Surrogate-model predictions

crystal	symmetry	case	method	remark	result
theta-Al₂O₃	#12	complex formed by a vanadium interstitial defect and aluminum-site yttrium	surrogate DFT-HSE06	shallow levels aren't counted	trap level Et − Ev (+2/+1) 3.38 eV
HfO₂	#29	Ta_Hf-P_O	estimated DFT-HSE06	shallow levels aren't counted	trap depth Ec − Et (+6/+4) 4.25 eV
GaN	-	Be_Ga-Ba_Ga	surrogate DFT-HSE06	-	E_bind (isolated defects minus complex) for neutral defects 1.7 eV
4H-SiC	-	In_C-Be_Si	ML-estimated DFT-HSE06	shallow levels aren't counted	trap level Et − Ev (+1/0) 0.69 eV
baddeleyite (ZrO₂)	-	Coᵢ-Zn_Zr	estimated DFT-HSE06	-	E_bind (isolated defects minus complex) for neutral defects 5.98 eV
alpha-quartz SiO₂	#154	Ba_Si-As_Si	ML-predicted DFT-HSE06	-	E_bind (isolated defects minus complex) for Fermi level at the valence band maximum -0.17 eV
Si	-	Oᵢ-Ag_Si	ML-predicted DFT-HSE06	-	E_bind (isolated defects minus complex) for neutral defects 0.5 eV